README: all listed values are machine-learned estimates of what the stated method would give and should not be cited as calculations or measurements. Some random noise has been added.

Using ML-HSE06, we find that the pair binding energy (neutral charge states, negative if unbound) for the 1NN complex of a single Pd interstitial with a single Pt interstitial in germanium is 1.1 eV.
Checked the ML-r2SCAN work of separation (relaxed separated slabs minus the joined interface, per unit area, with the impurity on its preferred side) for the Ag(111)/LaScO3(001) (orthorhombic perovskite structure) junction incorporating 5.7 atoms of N per square nanometre (remark: not checked against measurements) and got about 0.72 J/m².
According to ML-r2SCAN, the segregation energy (dopant energy at the best interface site minus that inside the semiconductor) for interstitial Ta where BaGe6 (relaxed from COD 4341768) meets Si(001) (remark: an idealized interface) equals -0.9 eV.
The short answer is that the ML-HSE06 trap binding energy (last interstitial only, all species neutral, positive if trapped) for germanium containing an interstitial Co atom attached to the MgV complex is about 1.96 eV.
When the As-on-Si substitution as a nearest neighbour of Ru occupying one Ge site in SiGe, ordered as zinc blende (the real alloy is random) is treated with ML-HSE06, the neutral binding energy (referenced to the two isolated neutral defects, positive if pairing is favoured) is 1.46 eV.
Within ML-r2SCAN, the minimum segregation energy (interface minus semiconductor interior, at the most favourable site) for the Te-on-Ge substitution placed at the Hf5Ge3-on-Ge(111) interface (remark: an idealized interface) comes to -2.01 eV.
For the amorphous La2O3/Ge(001) interface with one Si atom in place of a host Ge atom (remark: an idealized interface; a learned potential made the glass), ML-r2SCAN gives the segregation energy (minimum dopant energy over interface sites minus its energy within the semiconductor) as -2.9 eV.
Evaluating the binding energy (cost of moving the two defects far apart, all species neutral) for F occupying one Si site and an extra N atom between lattice sites side by side in SiGe, ordered as zinc blende (the real alloy is random) with ML-HSE06 gives 2.15 eV.
Method: ML-HSE06; property: stepwise interstitial binding energy; structure: interstitial Pd attached to a monovacancy with four Mg substituted in its first shell in silicon (remark: all defects neutral); value: 2.8 eV.
The ML-r2SCAN segregation energy per dopant atom for the Mo3Ga (relaxed from COD 4003990)/Si(110) interface with a single Na interstitial (remark: an idealized interface) is about -1.15 eV.
Note that the ML-HSE06 capture energy (drop in energy on adding one neutral interstitial to the neutral cluster) for the complex formed when a single Ni interstitial joins a cluster of two S substituted next to a vacancy in Si (Fd-3m) is 2.33 eV.
Estimated separation energy per unit area (after relaxation, impurity kept on the side that minimizes the energy) for Ag(111) on rhenium diboride-type ReB2(11-20) with 4.0 atoms/nm² of Cl trapped beneath the film (remark: not checked against measurements) (ML-r2SCAN): 0.43 J/m2.
Note on a complex of an extra Al atom between lattice sites and a single Au atom replacing Ge at nearest-neighbour separation in SiGe, ordered as zinc blende (the real alloy is random): pair dissociation energy (energy needed to split the neutral pair into isolated neutral defects) with ML-HSE06 is 2.4 eV.
Within the ML-r2SCAN approximation, the separation energy per unit area (after relaxation, impurity kept on the side that minimizes the energy) for the Re(0001)/Hf-ended SrHfO3(010) (orthorhombic perovskite structure) stack with 0.60 ML of C between the layers (remark: not checked against measurements) takes the value 1.0 J/m2.
For the Cu(111)/Co2Si-type Ni2Si(210) interface with O impurities at 1.1e15 cm⁻² (remark: not checked against measurements), the ML-r2SCAN film-substrate work of separation (including relaxation, with the impurity remaining on the surface where it is more stable) is 0.79 J/m².
